These calculated values have been blurred a little, so none is exact

At the approximate HSE06 level, a complex of vanadium at the Si position and a H interstitial in 4H-CSi shows a transition level ε(−/2−) measured from the VBM of 2.47 eV.